compound, functional, remark, work of separation [J/m²]
Fm-3m Al(110) on P-3m1 TiS2(0001), ML-r²SCAN+rVV10, this method failed a lab check, 1.01
Bi2O2Te(103) with a BeF2(10-10) overlayer, ML-r²SCAN+rVV10, this method failed a lab check, 0.90
ScAlN2(100) [wurtzite (11-20)] with an InP(100) overlayer, ML-r²SCAN+rVV10, this method failed a lab check, 1.50
P4mm BaTiO3(100) on Pnnm FeP2(010), ML-r²SCAN+rVV10, this method failed a lab check, 0.88